A fitted model's guesses (not first-principles results).

Formula; Symmetry; Case; Method; Surface energy [J/m2]
LaRe₂Ga₁₀; Cmcm, orthorhombic; (061) facet; ML-r2SCAN meta-GGA; 1.20
Lu₂Ta₂O₇Br₂; C2/m, monoclinic; (001) facet; ML-r2SCAN meta-GGA; 0.20
Sc3ZrN; Pm-3m; (210) surface; ML-r2SCAN meta-GGA; 1.67
LiLa₄CuO₈; Cmmm, orthorhombic; (001) facet; ML-r2SCAN meta-GGA; 1.04